RbAlF4 (001) [P4/mbm] on a ScAl3N4 (010) [Cm] [wurtzite (11-20)] substrate / ML-r2SCAN+rVV10 with HSE06 band edges / valence band lineup (film measured from the substrate): -2.19 eV
O dissolved in Ag at 400 K / ML-DFT (r2SCAN) / Gibbs energy of GB segregation: -0.42 eV
Mg4Ta2O9 (P1, triclinic), (1-10)-oriented surface / ML-DFT (r2SCAN) / r²SCAN adsorption energy of S: 0.45 eV
Li4(OH)3I (P21/m) / ML-DFT (r2SCAN) / ε_s: 4.74
ordered Sr0.5Ca0.5SiTe1.5Se1.5 (P-1, triclinic), (001)-oriented surface / ML-DFT (r2SCAN) / ionization potential (IP): 5.48 eV
W6Rh16Ge7 (I4/mmm) / ML-DFT (r2SCAN) / predicted band gap: 0.00 eV
SrVAsO6 (P312, trigonal) / ML-DFT (r2SCAN) / electron effective mass m*: 1.06 m_e
crystalline V3NbC4 on amorphous ZrO2 with 4.5 O/nm² between them / ML-DFT (r2SCAN) (remark: a learned potential made the glass; this method failed a lab check) / metal gate effective work function: 3.87 eV